Predictions of a model fitted to DFT for known or invented materials (not calculations)

Sr3NiO4 (R-3, rhombohedral) | ML-r2SCAN+U | zero-point vibrational energy (ZPVE) 46.7 meV per atom
Ba3Ag4H8AuO8 (Pca2_1, orthorhombic) | ML-HSE | predicted fundamental gap including spin–orbit effects 1.45 eV
Y4N2Te2S (I4/mmm) | ML-r2SCAN+rVV10 | lattice vibrational free energy at 100 K 37.4 meV per atom
HfRhIrIn (F-43m) | ML-r²SCAN | ρ_0λ product 12.4 ×10⁻¹⁶ Ω m²